Values estimated by a neural network.

Task: estimate the ML-r2SCAN meta-GGA result for NbMnNi14 (space group P4/mmm).
Answer: plasma frequency 3.21 eV

Task: estimate the ML-r2SCAN meta-GGA result for the neutral Hf vacancy in HfNCu2 (space group P4/mmm, #123) (Hf-rich).
Answer: formation energy 2.81 eV

Task: estimate the ML-r²SCAN+rVV10 result for Bi3TeSe2 (space group P-3m1, #164).
Answer: shear modulus 19.2 GPa

Q: What does an ML model of a dielectric-dependent hybrid + SOC give for the interface of β-Ga0.75Al1.25O3 with β-Al0.75In0.5Ga0.75O3, (010) orientation, at the in-plane lattice constant of β-In0.25Ga1.75O3 (remark: this method failed a lab check)?
A: The electron barrier from the first layer into the second is -1.19 eV.

Q: What does ML-HSE06 + SOC give for the interface of Ga0.4375In0.5625As with In0.1875Al0.6875Ga0.125As0.5625Sb0.4375, (110) orientation, at the in-plane lattice constant of GaSb (remark: this method failed a lab check)?
A: The electron barrier from the first layer into the second is 1.04 eV.

Task: estimate the ML-r²SCAN+rVV10 result for melt-quenched amorphous As17Si6Te47Se30 (remark: a learned potential made the glass).
Answer: Young's modulus 16.5 GPa

Task: estimate the ML-r²SCAN+rVV10 result for the neutral Sb vacancy in Cs5Sb8 (space group P2_1/c, #14) (Sb-rich).
Answer: formation energy 0.74 eV

Task: estimate the ML-HSE06 + SOC result for the interface of Zn0.25Mg0.75S0.9375Se0.0625 with Sn0.125Ge0.875, (001) orientation, at the in-plane lattice constant of GaAs (remark: this method failed a lab check).
Answer: hole barrier from the first layer into the second -2.49 eV

Q: What does ML-r²SCAN+rVV10 with HSE06 band edges give for Cmcm La3TaO7(001) on P-4m2 Ga2AsP(100) [zincblende (110)]?
A: The valence offset (film less substrate) is -2.90 eV.

Q: What does ML-r2SCAN meta-GGA give for Ga7V3 (space group P-1, #2)?
A: The estimated band gap is 0.00 eV.

Task: estimate the ML-r2SCAN meta-GGA result for the (001) surface of Ra2Mg(CO3)3 (space group P212121).
Answer: surface energy 0.57 J/m2

Task: estimate the ML-r²SCAN+rVV10 with HSE06 band edges result for yttrium(0001)/1L-Bi2Se3 (remark: this method failed a lab check).
Answer: electron barrier -0.60 eV

Q: What does ML-r²SCAN+rVV10 with HSE06 band edges give for silver(001) in contact with lithium metasilicate (100)?
A: The electron barrier is 3.43 eV.

Q: What does ML-r²SCAN+U give for Ca5Ta4O15 (space group P-3c1, #165)?
A: The formation energy is -3.37 eV/atom.

Q: What does ML-r²SCAN+rVV10 with HSE06 band edges give for CuZn(110)/1L-GeSe (remark: this method failed a lab check)?
A: The electron barrier is 0.97 eV.

Q: What does ML-r²SCAN+rVV10 give for CuAu2AsSe4 (space group I-4, #82)?
A: The plasma frequency is 1.11 eV.

Task: estimate the ML model of the study of adsorption in HSE06+D4 (starting from r²SCAN's structures) result for the (112) SmAuAs2 surface (space group P4/nmm, #129).
Answer: adsorption energy of H by HSE06+D4 -0.25 eV

Q: What does ML-r2SCAN meta-GGA give for Ti2Mn10Al3Fe2Ni3 (space group I-4m2, #119)?
A: The phonon-limited resistivity at 300 K is 77 μΩ cm.

Q: What does an ML model of a learned potential give for melt-quenched amorphous Ge25As17Si8S50?
A: The density is 3.05 g/cm³.

Q: What does ML-evGW0 give for Ga4C3 (space group R-3m)?
A: The estimated band gap is 1.59 eV.

Task: estimate the ML-r²SCAN+rVV10 result for Pr10BeC4Br16Cl2 (space group P-1, #2) (remark: without LO-TO splitting).
Answer: highest zone-center phonon frequency 1321 cm-1

Task: estimate the ML-r2SCAN meta-GGA result for the (103) ScInN2 surface (space group I4_1/amd, #141).
Answer: ionization energy 4.17 eV

Q: What does ML-r2SCAN meta-GGA give for MgV4BiPd3 (space group P1, #1)?
A: The shear modulus is 39.0 GPa.

Task: estimate the ML-r²SCAN with HSE06 band edges result for a vanadium dopant on a Bi site in Ti2Ni2AlBi (space group I-42d, #122) (remark: further charges may be stable).
Answer: transition level above valence band (+1/0) 0.19 eV

Q: What does ML-r2SCAN meta-GGA give for K4CoAsC6N8 (space group R3m, #160)?
A: The static dielectric constant is 6.09.

Q: What does ML-r²SCAN with HSE06 band edges give for a P dopant on a Se site in CuBSeS (space group Cc, #9) (in the growth that favours it most) (remark: further charges may be stable)?
A: The formation energy with Fermi level in mid gap is 0.40 eV.

Task: estimate the ML-r²SCAN+U result for Ni(NbO)2(PO4)2·4H2O (space group I4/m, #87) (remark: without LO-TO splitting).
Answer: highest zone-center phonon frequency 3661 cm-1

Task: estimate the ML-r²SCAN+rVV10 result for gallium fluoride (01-12)/NbRuSb(110) (remark: this method failed a lab check).
Answer: work of separation 1.33 J/m²

Task: estimate the ML-HSE06 hybrid DFT result for melt-quenched amorphous Sc0.56Si0.44O1.23N0.327 (remark: a learned potential made the glass).
Answer: estimated gap with tail states 4.35 eV

Q: What does ML-HSE06 hybrid DFT give for LiIn2Al2Sb3Se2 (space group I-4m2, #119)?
A: The estimated band gap is 1.17 eV.

Q: What does ML-r2SCAN meta-GGA give for Na2SeO4 (sodium selenate) (space group I-42m, #121)?
A: The electronic permittivity is 2.27.

Q: What does ML-r2SCAN meta-GGA give for Zr2Cu2Au (space group P4/mbm, #127)?
A: The plasma frequency is 3.39 eV.